ML-HSE06 hybrid DFT predicts that BaCaAgInAs2H2 (space group Pmna) has a predicted band gap of 1.4 eV.